A fitted model's guesses (not simulated directly).

Crystal & Space group & Method & Hole effective mass along c [m_e] \\
\hline
Co5TiO8 & No. 166 & ML-r²SCAN+U & 4.9 \\
Tl2ZnSn3Se4S2 & No. 2 & ML-r²SCAN+rVV10 & 0.74 \\
Ca6F5Cl7 & No. 38 & ML-r²SCAN+rVV10 & 4.4 \\
Zn7UO2(CO4)2(CO3)2 & Pnnm & ML-r²SCAN+U & 9.3 \\
Mn2HfPbO6 & No. 146 & ML-r²SCAN+U & 4.9 \\
VRhS4 & Pmn21 & ML-r²SCAN+rVV10 & 2.80 \\
V15SbP64 & C2 & ML-r2SCAN & 2.14 \\
SrAu2Se2 & I41/amd & ML-r²SCAN+rVV10 & 1.11 \\
FVO2(SO3) & Pbcm & ML-r2SCAN & 6.6 \\
La4Ge3S12 & No. 161 & ML-r2SCAN & 1.95 \\
BaPtAs2O5 & No. 62 & ML-r2SCAN & 2.86 \\
Sr4Nd2Cu2O9 & No. 118 & ML-r2SCAN & 0.96 \\
CsCeHgTe3 & No. 63 & ML-r²SCAN+rVV10 & 15.8 \\
HeNaAlPo2 & No. 148 & ML-r²SCAN+rVV10 & 2.23 \\
CsSmSnF6 & No. 149 & ML-r2SCAN & 8.9 \\
RbAlPo & No. 4 & ML-r²SCAN+rVV10 & 1.07 \\
CaSnSe2 & P4/mmm & ML-r2SCAN & 0.153 \\
Mo2P2O7 & No. 15 & ML-r²SCAN+U & 5.5 \\
AgSrUS4 & No. 74 & ML-r2SCAN & 4.9 \\
ScSCl & No. 59 & ML-r²SCAN+rVV10 & 6.6 \\
LiAcCe2N4 & No. 63 & ML-r2SCAN & 1.73 \\
Sr3VCl8 & No. 166 & ML-r²SCAN+U+rVV10 & 15.8 \\
InGaWO6 & P-1 & ML-r2SCAN & 2.73 \\
K3OsBrCl6 & No. 107 & ML-r²SCAN+rVV10 & 3.0 \\
CsGaSe2 & No. 119 & ML-r2SCAN & 1.80 \\
SrCaAgF5 & No. 129 & ML-r2SCAN & 8.3 \\
Ba6PbCo2W3O18 & No. 164 & ML-r2SCAN & 10.6 \\
MgSi(SO4)3 & No. 161 & ML-r2SCAN & 8.8 \\
Ba3NP & No. 14 & ML-r²SCAN+rVV10 & 1.25 \\
Ca2CdSnCl8 & No. 2 & ML-r²SCAN+rVV10 & 2.48 \\
BaMnSc2S5 & Cmcm & ML-r2SCAN & 3.3 \\
Be6CdHg2P6 & No. 164 & ML-r2SCAN & 1.65 \\